Calculated results with some random noise added

{"formula": "SiC (carborundum)", "sg": "F4̄3m", "case": "vacancy-assisted diffusion of substitutional oxygen on silicon sites, 3C, net charge 0, unpaired electrons: 2", "xc": "approximate DFT-r2SCAN", "remark": "The search reached its limit of time before it had tried every likely hop, so a lower path is likelier than usual; In r2SCAN the search met a form with two or more host atoms on other elements' sites, 4.7 eV under the path's top; The r2SCAN search in 128 sites also met a path whose top is at only about 6.1 eV; If the spin changes on the way, to 0 unpaired electrons, the barrier in r2SCAN could be as low as 4.90 eV, or lower if opposite spins part; If the spin changes on the way, to 0 unpaired electrons, the barrier in HSE06 could be as low as 5.23 eV, or lower if opposite spins part; In r2SCAN, in the smaller cell, this record's own spin lies at only 5.03 eV at the highest saddle of the path with 0 unpaired electrons", "barrier to long-range migration in three dimensions [eV]": 7.23}
{"formula": "La₂O₃ (lanthanum(III) oxide)", "sg": "P3̄m1", "case": "interstitial chromium diffusion, hexagonal, triply positive, unpaired electrons: 3", "xc": "approximate DFT-r2SCAN", "remark": "The lowest form's or the saddle's largest moves, in the smaller cell and then in HSE06, add up to over 0.8 Å, so HSE06's value is less sure", "energy barrier for migration within the (0 0 1) plane [eV]": 1.75}